Learned estimates of DFT results (not simulated directly)

With ML-r2SCAN and r2SCAN+rVV10, we obtain for B3AsP2 in #12 an electronic permittivity of 9.